These calculated values have been blurred a little, so none is exact.

For a system consisting of Bi in place of As at the interface of In0.5Al0.5As on In0.5Ga0.5As(001) (1.44×10¹⁴ per cm²), the approximate DFT-HSE06 E(As site, bulk In₀.₅Al₀.₅As) − E(main interface site) is 0.2 eV.
Approximate r2SCAN+rVV10 with HSE06 band edges puts the valence band discontinuity ΔE_v (positive if higher in Ag₂ZnSiS₄) for Pc Ag2ZnSiS4(010) on P63/mmc TlInS2(0001) at about -1.03 eV.
Approximate DFT-r2SCAN predicts the interface segregation energy with respect to a bulk-like site in GaAs for the Zn-for-Al or Zn-for-Ga substitution at the heterointerface of Al₀.₅Ga₀.₅As on (001)-oriented GaAs (1.56×10¹⁴ per cm²) to be 0.07 eV.
The approximate DFT-HSE06 prediction for the association energy (neutral pair from neutral constituents, energy released on pairing) of As on N's site next to O on N's site in wurtzite GaN (P63mc) is about -0.05 eV.
Modelling C_Ge or C_Si at the Ge/Si(110) interface (1.59×10¹⁴ per cm²) with approximate DFT-r2SCAN, one finds that the impurity energy at the interface relative to the Ge interior is -0.3 eV.
Density functional theory with approximate DFT-r2SCAN puts the association energy ((N_O-v_O)′ from N_O′ + v_O×, energy released on pairing) for a v_O-N_O pair in sinoite (disilicon dinitride oxide) at -0.22 eV.
The short answer is that the approximate DFT-r2SCAN relative energy (P site in the 2nd atomic layer of InP vs. main interface site) for the O-for-As or O-for-P substitution at the heterointerface of In₀.₅Ga₀.₅As on (001)-oriented InP (1.43×10¹⁴ per cm²) is 0.03 eV.
If you need the interface segregation energy with respect to a bulk-like site in In₀.₅Ga₀.₅P for Se incorporated on the P sublattice at the In₀.₅Al₀.₅P-on-In₀.₅Ga₀.₅P(001) interface (1.55×10¹⁴ per cm²), approximate DFT-HSE06 gives 0.0 eV.
Using approximate PBE0, we find that the association energy ((As_Si-S_O)• from As_Si• + S_O×, energy released on pairing) for a S_O-As_Si pair in α-quartz silica is about 1.05 eV.
Estimated migration barrier for 3D percolation for Ta migration by the interstitial mechanism in SrTiO3 (I4/mcm, tetragonal, charge +5) (approximate DFT-r2SCAN): about 3.94 eV.
In this work, the segregation energy per point defect for a Σ17(223) grain boundary in Cu with substitutional S at the loose site at the approximate r2SCAN (VASP, on a learned potential's structure, cutoff ev: 450, mesh ang: 32) level is about 0.0 eV.
For Al on Ge's site next to Ga on Ge's site in diamond-cubic Ge (Fd-3m) (remark: Al_Ge–Ga_Ge(0) may not be converged), approximate DFT-HSE06 gives the association energy (neutral pair from neutral constituents, energy released on pairing) as -0.02 eV.
[approximate DFT-HSE06] The (1-/2-) defect level below the bottom of the conduction band for the Be_Si defect in 3C-silicon carbide is about 1.1 eV.
According to approximate DFT-HSE06, the (2+/1+) defect level above the top of the valence band for La on Hf's site in monoclinic HfO2 (P21/c) (remark: the host may rearrange around La_Hf(+1); the host may rearrange around La_Hf(+2)) equals -0.52 eV.
